## Al₂Ag₂SeS₃ (C2), O_S
ML-r²SCAN with HSE06 band edges results
remark: further charges may be stable
charge-state transition level (0/-1) referenced to the VBM: 2.83 eV

## TaZnO₃F (P1̄), Br_O
ML-r²SCAN with HSE06 band edges results
remark: further charges may be stable
charge-state transition level (0/-1) referenced to the VBM: 5.24 eV

## Rh₂BaGe₄S₆ (Pbca), Br_S
ML-HSE06 hybrid DFT results
remark: further charges may be stable
charge-state transition level (0/-1) referenced to the VBM: 1.83 eV

## K3SbS3 (I-43m), C on S's site
ML-HSE06 hybrid DFT results
remark: further charges may be stable
charge-state transition level (0/-1) referenced to the VBM: 2.59 eV